Within ML-r2SCAN+U, Fe2MgPtO6 [#146] (at a temperature of 300 K) is found to have a frequency ω at which the normalized cumulative κ_L reaches 90% of 144 cm^-1.
Li5ReN4 [#59] (at a temperature of 300 K) was studied in ML-r2SCAN meta-GGA, where its frequency ω at which the normalized cumulative κ_L reaches 90% equals 163 cm^-1.